Output of a DFT surrogate for known or invented materials:

ML-r²SCAN+rVV10 run on rhombohedral CuSn3Te4 (space group R-3m) finished: modulus of rigidity = 21.0 GPa
ML-hybrid DFT (HSE06) run on monoclinic SrMnSb2 (space group P21/c) finished: high-frequency relative permittivity = 14.8
ML-r²SCAN+rVV10 with HSE06 band edges run on R32 Ni3Se2(10-11) on I4/mmm K2HgO2(001) (remark: this method failed a lab check) finished: barrier height ΦBn = 2.64 eV
ML-DFT (r2SCAN) run on amorphous Co90Ta7P3 (remark: a learned potential made the glass) finished: formation energy per atom (E_form) = 0.06 eV/atom
ML-r²SCAN+rVV10 run on bilayer ReCo2Se4 (remark: this method failed a lab check) finished: separation energy per unit area = 0.363 J m-2
ML-DFT (r2SCAN) run on orthorhombic MnNiAs2(110) surface (space group Pmn21) finished: surface energy γ = 0.86 J m-2
ML-DFT (r2SCAN) run on YPt8Pd4 (space group I4/mmm) finished: bulk modulus = 208 GPa
ML-r²SCAN+rVV10 run on triclinic C30H36N2O2 (space group P-1) finished: effective mass of a hole (m*h) = 8.9 m₀
ML-r²SCAN+rVV10 run on C7H7BrSe (space group Pna21) finished: effective mass of a hole (m*h) = 4.8 m₀
ML-DFT (r2SCAN) run on SrSnF4 (space group P4/mmm) finished: electron effective mass m* = 0.57 m₀
ML-r²SCAN+rVV10 with HSE06 band edges run on AlN (0001)A (P63mc) covered by TbZn (110) (Pm-3m), coincidence cell 3 (remark: this method failed a lab check; 4f levels left out) finished: barrier height ΦBn = 2.71 eV
ML-r²SCAN with HSE06 band edges run on Mg2SiO4 (space group Pnma), Cl on O's site, in the growth that favours it most (remark: further charges may be stable) finished: formation energy with the Fermi level at midgap = 1.70 eV
ML-DFT (r2SCAN) run on rhombohedral HfSi2ZnCo8(10-14) surface (space group R3m) finished: surface energy γ = 2.20 J m-2
ML-DFT (r2SCAN) run on triclinic Ti5InCu2Pt7 (space group P1) finished: predicted band gap Eg = 0.00 eV
ML-r²SCAN with HSE06's shift run on amorphous 49.5Ga2O3·33.9Nb2O5·16.5HfO2 (remark: a learned potential made the glass; this method failed a lab check) finished: predicted optical gap E_opt from Tauc extrapolation = 4.41 eV
ML-DFT (r2SCAN) run on As in Cu at 800 K finished: grain boundary segregation free energy = -0.58 eV
ML-r²SCAN+rVV10 run on amorphous 55.1SiO2·23.9B2O3·21K2O (remark: a learned potential made the glass) finished: density ρ = 2.15 g/cm^3
an ML model of the study of a defect (r²SCAN, against HSE06's band edges) run on rhombohedral TaN2H (space group R3m), Sr in an interstitial position (Sr_i) (remark: further charges may be stable) finished: ΔHf of the defect at EF = E_VBM + Eg/2 in its most favorable growth limit = 3.91 eV
ML-r²SCAN+rVV10 run on P4/nmm NdOCl(001) on Fm-3m Rb2Se(111) (remark: this method failed a lab check) finished: work of separation per unit area = 0.16 J m-2
ML-r²SCAN+rVV10 with HSE06 band edges run on Sr (001) on a SnO2-terminated BaSnO3 (001) substrate finished: barrier height ΦBn = -0.74 eV
ML-r²SCAN+rVV10 run on amorphous Zr0.61Al0.39O1.29N0.343 (remark: a learned potential made the glass) finished: formation energy per atom (E_form) = -3.04 eV/atom
ML-DFT (r2SCAN) run on Ni3Si in contact with InAs (110) finished: interfacial energy = 1.26 J m-2
ML-DFT (r2SCAN) run on hexagonal La2Zn6Ge3 (space group P-62m), neutral vacant Zn site (Va_Zn), Zn-rich conditions finished: energy of formation = 0.40 eV
ML-DFT (r2SCAN) run on Y2ThNi2 (space group Pnma), Y and Th on each other's sites, charge: 0 finished: E_f (close antisite pair) = 0.17 eV